Predictions of a model fitted to DFT for possibly hypothetical materials.

[ML-r2SCAN] CMgN2Zr2 [P-3m1]: permittivity at 633 nm (ε2) = 7
[ML-r2SCAN] InAl2Te [Pmmn]: permittivity at 633 nm (ε2) = 27
[ML-r2SCAN] Ca6Mg7Pt16 [Fm-3m]: permittivity at 633 nm (ε2) = 18
[ML-r2SCAN] Al4CuMn [P-1]: permittivity at 633 nm (ε2) = 33
[ML-r2SCAN] LaNiSi [Amm2]: permittivity at 633 nm (ε2) = 17
[ML-r2SCAN] As3BiCa2Pd4 [P-4m2]: permittivity at 633 nm (ε2) = 9
[ML-r2SCAN] Au10Cr3Cu3Zn8 [I-4]: permittivity at 633 nm (ε2) = 18
[ML-r2SCAN] Ag2La3Rh [C222]: permittivity at 633 nm (ε2) = 15
[ML-r2SCAN] Ag5PSe6 [C2/m]: permittivity at 633 nm (ε2) = 6
[ML-r2SCAN] CaCo2Ta2 [P4/mbm]: permittivity at 633 nm (ε2) = 23
[ML-r2SCAN] ScRhAgAl [F-43m]: permittivity at 633 nm (ε2) = 8
[ML-r2SCAN] Ge4Sr3 [Immm]: permittivity at 633 nm (ε2) = 7
[ML-r2SCAN] PtTa2Zn3 [R-3m]: permittivity at 633 nm (ε2) = 19
[ML-r2SCAN] AgNSc3 [Pm-3m]: permittivity at 633 nm (ε2) = 12
[ML-r2SCAN] Ba2Nb4O7 [I4/mmm]: permittivity at 633 nm (ε2) = 9
[ML-r2SCAN] CuLa2Mn4Si3 [P-4m2]: permittivity at 633 nm (ε2) = 19
[ML-r2SCAN] Ag2Ge5 [R-3m]: permittivity at 633 nm (ε2) = 23
[ML-r2SCAN] CaCuAgPd [F-43m]: permittivity at 633 nm (ε2) = 8
[ML-r2SCAN] AuMg3NiY3Zn [P42mc]: permittivity at 633 nm (ε2) = 19
[ML-r2SCAN] Ag4Ga3Sn2 [P-1]: permittivity at 633 nm (ε2) = 24
[ML-r2SCAN] AlCoNiZr [F-43m]: permittivity at 633 nm (ε2) = 21
[ML-r2SCAN] Ba2Mn4Zn7Au9 [P2/m]: permittivity at 633 nm (ε2) = 18
[ML-r2SCAN] H6LaNi2 [P6/mmm]: permittivity at 633 nm (ε2) = 6
[ML-r2SCAN] AlCr3Fe4Ge4 [Fmm2]: permittivity at 633 nm (ε2) = 22
[ML-r2SCAN] Lu4Hf2In3Ni6 [P-6]: permittivity at 633 nm (ε2) = 22
[ML-r2SCAN] La2Mg4Ga3NiIr2 [I4/mmm]: permittivity at 633 nm (ε2) = 18
[ML-r2SCAN] CaRh3Sc2 [P4/mmm]: permittivity at 633 nm (ε2) = 9
[ML-r2SCAN] Gd3Ir2Pb5V [P-4m2]: permittivity at 633 nm (ε2) = 19
[ML-r2SCAN] In8Nb3Pa6Pt3Sr6 [P4/mmm]: permittivity at 633 nm (ε2) = 21
[ML-r2SCAN] Ga3V2Zr3 [P63/mcm]: permittivity at 633 nm (ε2) = 26
[ML-r2SCAN+rVV10] GaLu5Sb7Te5 [Pbcm]: permittivity at 633 nm (ε2) = 13
[ML-r2SCAN] CrNiSe3V [P21/m]: permittivity at 633 nm (ε2) = 10